Estimated by a model fitted to DFT

hexagonal NbGe2(0001)/cubic ScNiSb(110) | ML-predicted r²SCAN+rVV10 (remark: this method failed a lab check: work of separation) | work of separation 2.38 J/m²
hexagonal Sr(10-11)/hexagonal Os(10-11) | ML-predicted r²SCAN+rVV10 | work of separation 2.56 J/m²
tetragonal MgGeP2(001)/tetragonal Cu2S(101) | ML-predicted r²SCAN+rVV10 | work of separation 0.92 J/m²
cubic Fe(110)/cubic Ti2C(100) | ML-predicted r²SCAN+rVV10 | work of separation 3.88 J/m²
tetragonal SnF4(001)/tetragonal BaO2(001) | ML-predicted r²SCAN+rVV10 | work of separation 0.29 J/m²
cubic PtIn2(111)/cubic Co2MnSi(110) | ML-predicted r²SCAN+rVV10 | work of separation 2.23 J/m²
I4/mmm In(110) on Amm2 BaTiO3(010) | ML-predicted r²SCAN+rVV10 (remark: this method failed a lab check: work of separation) | work of separation 0.64 J/m²
WSi2(110) covered by RuAl(110) | ML-predicted r²SCAN+rVV10 (remark: this method has passed no lab check, and failed one on pairs that react) | work of separation 4.56 J/m²